Estimates, from a fitted model

For each compound: ML-estimated volume per atom [Å³]; ML-estimated Debye temperature Θ_D [K]; ML-estimated total thermal conductivity [W/m·K]
Sr2H6S = 13.79 362 3.44
Ca3Bi(LaO3)3 = 15.79 369 1.41
Co6Mo3W = 12.46 448 13.0
LaSiO = 19.82 371 3.27
VH11C2N2O4 = 8.24 397 1.94
B3As2O10 = 10.80 514 18.3
TmPdSb = 22.5 269 3.04
Dy4InSbS9 = 22.2 270 0.72
CsP2RhS7 = 25.3 202 1.48
Ga5GeTe5 (C2/m) = 28.8 198 2.33
H6C2SeOCl2 = 12.97 219 1.15
H4BaC3ClO2 = 12.62 267 1.38
ScAlCl6 = 24.8 245 1.72
NH4CdSi6VO5 = 14.05 411 2.61
NaTmSe2O8 = 12.98 356 2.45
CoAsH4ClO3 = 11.62 312 1.82